Machine-learning estimates, not calculations

Task: estimate the ML-estimated HSE06 result for Mg on Mo's site next to interstitial K in 2H-MoS2 in P63/mmc (remark: shallow levels aren't counted).
Answer: trap level E_t − E_v (0/-1) 0.19 eV

Q: What does ML-estimated HSE06 give for a nearest-neighbor Be(Si)–Se(C) pair in 4H-carborundum (remark: shallow levels aren't counted)?
A: The trap level E_t − E_v (+1/0) is 0.05 eV.